Machine-learning estimates, not calculations

ML-estimated HSE06 gives the Y-Be pair (Y_Hf–Be_i) in m-hafnium(IV) oxide a binding energy (positive if they attract) (Y_Hf(-1) + Be_i(0) → Y_Hf–Be_i(-1)) of 0.16 eV.